Properties predicted by machine learning for real and hypothetical materials (not simulated directly):

ML-HSEsol run on Ag2MgSnTe2S2 (Fmm2) finished: electronic permittivity = 7.08
ML-r2SCANh run on Ba3ZnTcWO9 (P63mc) (remark: without LO-TO splitting) finished: highest zone-center phonon frequency = 835 cm-1
ML-r2SCAN+rVV10 run on amorphous La52Ta32Al16 oxide (remark: a learned potential made the glass) finished: Young's modulus = 90 GPa
ML-r2SCAN run on amorphous Au79Ta9La8Fe4 (at.%) (remark: a learned potential made the glass; the modulus is about 15% above a fully relaxed glass's) finished: Young's modulus = 71 GPa
ML-HSE06+SOC run on InxGa1−xAs (x = 0.8125)/In0.5625Ga0.4375As0.5Sb0.5 interface (substrate: In0.9375Al0.0625As(001)) (remark: this method failed a lab check) finished: hole barrier from the first layer into the second = -0.37 eV
ML-HSE06+SOC run on GaAs0.5Sb0.5/In0.5625Ga0.4375As on InP0.9375Sb0.0625(001) (remark: this method failed a lab check) finished: hole barrier from the first layer into the second = 0.36 eV
ML-r2SCAN+U and HSE06 run on Ga3CoMoO9 (R3) finished: static dielectric constant = 23.7
ML-r2SCAN run on ordered Sr0.5Ca0.5TiO3(110) slab (C2/c), from the bulk band edges finished: ionization energy = 6.60 eV